# Neural-network predictions for possibly hypothetical materials (not first-principles results)

| crystal | functional | remark | mean cation coordination number |
|---|---|---|---|
| amorphous Si0.7Na0.26P0.04O1.63 | ML-r²SCAN+rVV10 | a learned potential made the glass | 4.26 |
| amorphous Ta0.71Al0.15Y0.14O2.21 | ML-r²SCAN+rVV10 | a learned potential made the glass | 5.66 |
| amorphous Mo91In9 oxynitride with 10% N | ML-r²SCAN+rVV10 | a learned potential made the glass | 5.15 |
| amorphous Si43Cr23B23Na11 oxide | ML-r²SCAN+rVV10 | a learned potential made the glass | 4.18 |
| amorphous Si0.46Ti0.4Ta0.14O2.07 | ML-r²SCAN+rVV10 | a learned potential made the glass | 4.58 |
| amorphous B0.64Sr0.36OxNy (N/(N+O) = 0.33) | ML-r²SCAN+rVV10 | a learned potential made the glass | 4.44 |
| amorphous Sn0.71Zr0.29O2 | ML-r²SCAN+rVV10 | a learned potential made the glass | 6.08 |
| amorphous Al0.62La0.38OxNy (N/(N+O) = 0.5) | ML-r²SCAN+rVV10 | a learned potential made the glass | 4.90 |
| amorphous Zr0.49Ta0.4Si0.11O2.2 | ML-r²SCAN+rVV10 | a learned potential made the glass | 5.88 |
| amorphous Zn0.39In0.3Ga0.17Sn0.14O1.375 | ML-r²SCAN+rVV10 | a learned potential made the glass | 4.96 |
| amorphous Ta0.57B0.43O2.07 | ML-r²SCAN+rVV10 | a learned potential made the glass | 4.63 |
| amorphous Zn0.6Ga0.17In0.13Si0.1O1.25 | ML-r²SCAN+rVV10 | a learned potential made the glass | 4.40 |
| amorphous Si0.59Zn0.29Ga0.12O1.65 | ML-r²SCAN+rVV10 | a learned potential made the glass | 4.04 |
| amorphous Si0.51Hf0.31Ca0.18O1.82 | ML-r²SCAN+rVV10 | a learned potential made the glass | 5.02 |
| amorphous W59Ta41 oxide | ML-r²SCAN+rVV10 | a learned potential made the glass | 5.28 |
| amorphous Si0.53Y0.36Bi0.11O1.765 | ML-r²SCAN+rVV10 | a learned potential made the glass | 5.08 |